Formula & Symmetry & Functional & Result \\
\hline
Sc2Zr3C4 & C2/m & ML-r²SCAN & mean linear thermal expansion at 300 K 5.9 ppm/K \\
Sr4Al13Ga7Pt8 & Fmmm & ML-r2SCAN, quasi-harmonic to first order & mean linear thermal expansion at 300 K by r2SCAN 11.4 10⁻⁶/K \\